A fitted model's guesses for real and hypothetical materials.

ML-DFT-r2SCAN gives PtCu8Ga3Zn5Sc2 (P-4m2, No. 115) an E_f of -0.27 eV/atom.

ML-DFT-r2SCAN gives Hf2MgZnRu2Rh2 (P1) an E_f of -0.66 eV/atom.